Output of a DFT surrogate for possibly hypothetical materials:

Within ML-DFT-HSE06, C8H20I4N2Pb (P21/c) is found to have a predicted band-gap energy of 2.8 eV. The (101) face of tetragonal ZnF<sub>2</sub> (zinc difluoride) (P4<sub>2</sub>/mnm) (from the bulk band edges) was studied in ML-DFT-HSE06, where its IP equals 9.7 eV. Within ML-DFT-r2SCAN, rhombohedral Ac<sub>6</sub>BiO<sub>12</sub>(21-31) (R-3) is found to have a vacuum work function of 5.2 eV. Within ML-DFT-HSE06, a neutral oxygen monovacancy in monoclinic In<sub>2</sub>Te<sub>2</sub>O<sub>7</sub> (C2/m) (under oxygen-rich conditions) is found to have a ΔE<sub>f</sub> of 2.6 eV. monoclinic ZnAsTe(010) (P2<sub>1</sub>/c) (from the bulk band edges) was studied in ML-DFT-HSE06, where its IP equals 5.2 eV. Within ML-DFT-r2SCAN, CoNi2Pt (P4/mmm) is found to have a plasma frequency ω<sub>p</sub> of 6.6 eV. triclinic Ag<sub>2</sub>CSe (P1) was studied in ML-r²SCAN+rVV10, where its predicted band-gap energy equals 0.0 eV. Within ML-r²SCAN+rVV10, single-layer ZrSe<sub>3</sub> supported on Zn(0001) is found to have a W<sub>ad</sub> (unrelaxed) of 0.7 J/m^2. Within ML-r²SCAN+rVV10, C2H8N4O6Zn (P-1) is found to have a bulk modulus K of 24 GPa. tetragonal Ho<sub>3</sub>O<sub>4</sub> (P4<sub>1</sub>2<sub>1</sub>2) was studied in ML-DFT-r2SCAN, where its formation energy per atom equals -3.7 eV atom⁻¹. tetragonal SrZn<sub>4</sub>Se<sub>5</sub> (P-4m2) was studied in ML-r²SCAN+rVV10, where its formation energy per atom equals -1.0 eV atom⁻¹. Within ML-DD-RSH-CAM, a nitrogen-on-oxygen substitution in rhombohedral Ba<sub>2</sub>SrTeO<sub>6</sub> (R-3) (remark: further charges may be stable) is found to have an acceptor ionization energy (0/−1) of 3.8 eV.